Eu5Y5Ge6Pd4O35 (C2, #5)
functional: ML-DFT (r2SCAN)
hole density of states mass: 7 m_e

CaBiPO4Cl2 (P21, #4)
functional: ML-r2SCAN+rVV10
hole density of states mass: 6 m_e

Si19Te8 (R3c, #161)
functional: ML-DFT (r2SCAN)
hole density of states mass: 3.8 m_e

K3Ca2PaO6 (C2/m)
functional: ML-DFT (r2SCAN)
hole density of states mass: 9 m_e